Estimated by a model fitted to DFT

When P-3m1 zirconium ditelluride (0001) with a Pnma platinum silicide (101) overlayer is calculated with estimated r²SCAN+rVV10, the W_sep is 0.73 J/m^2. When Cmc2_1 disilicon dinitride oxide (010) with an Im-3m tungsten(110) overlayer is calculated with estimated r²SCAN+rVV10 (remark: this method failed a lab check: work of separation), the W_sep is 2.62 J/m^2. We ran estimated r²SCAN+rVV10 on yttrium disilicate (111) covered by palladium(111) (remark: this method failed a lab check: a work of adhesion's change between two substrates) and found that its W_sep is 0.94 J/m^2. We ran estimated r²SCAN+rVV10 on Fm-3m Co(111) on F-43m GaN(111)A (remark: this method failed a lab check: work of separation) and found that its W_sep is 3.83 J/m^2. We ran estimated r²SCAN+rVV10 on I4_1/amd hafnium silicate (101) with a P-4m2 HgCdTe2(100) [zincblende (110)] overlayer and found that its W_sep is 0.52 J/m^2. When I4/mmm TiAl3(112) on R-3c NdAlO3(10-14) is calculated with estimated r²SCAN+rVV10 (remark: this method failed a lab check: work of separation), the W_sep is 1.49 J/m^2. When I4/mcm strontium disulfide (112) with a P2_1/c SrBiO3(010) overlayer is calculated with estimated r²SCAN+rVV10, the W_sep is 1.35 J/m^2. We ran estimated r²SCAN+rVV10 on I4/mmm lead tetrafluoride (001) with a F-43m aluminum phosphide (110) overlayer and found that its W_sep is 2.77 J/m^2.